Learned estimates of DFT results.

- Na2Pb3HfS6 in C2/m, evaluated at temperature T = 300 K: ML-r2SCAN+rVV10 median group velocity v_g of the heat carriers 1.7 km s⁻¹